According to ML-r²SCAN+rVV10, a (010)-oriented Cs2PdSe2 surface (space group Immm, no. 71) (from the bulk band edges) has an ionization potential (IP) of 4.4 eV.
At the ML-HSE level, a (10-1)-oriented CaSi(PO4)2 surface (space group C2/m, no. 12) (from the bulk band edges) shows an ionization potential (IP) of 9.1 eV.